(010)-oriented NaPH₂ surface [C2/c] by ML-r2SCAN+rVV10 -> ionization potential (IP) 4.45 eV
C₁₀H₈F₂O₃ [Cc] by ML-r2SCAN+rVV10 -> hole effective mass 10.6 m_e
Sc₂Mn₂Fe₃Sn₂Rh₃ [P3̄m1] by ML-r2SCAN -> estimated band gap Eg 0.00 eV
Sr₆Sm₂Al₅Ta₃O₂₄ [R3̄m] by ML-r2SCAN -> hole effective mass 2.17 m_e
Bi2CuO3(SeO4) [C2/c] by ML-r2SCAN -> shear modulus 27.4 GPa
Ca [Im3̄m], dilute Hf impurity by ML-r2SCAN -> solution energy relative to the elemental solute 1.29 eV
(011̄5)-oriented Ti₄AgBe₃ surface [R3̄m] by ML-r2SCAN -> electron work function 3.87 eV
Pd₂Au₄ZnIn₃ [P4̄m2] by ML-r2SCAN -> bulk modulus B0 121 GPa
film of LiZnN(110) [F4̄3m] on Sr₃V₂O₈(011̄2) [R3̄m] by ML-r2SCAN+rVV10 (remark: this method failed a lab check) -> work of separation 1.14 J/m^2
Hf₄CuSi₄/c-BN(001) interface by ML-r2SCAN -> interface energy per unit area 3.02 J/m^2
RbTiP₂S₇ [C2], temp. 300 K by ML-r2SCAN+rVV10 -> κ_lat without phonon-isotope scattering 0.64 W/(m K)
CaVCrIrSe₇ [P1̄], temp. 300 K by ML-r2SCAN -> κ_lat without phonon-isotope scattering 1.57 W/(m K)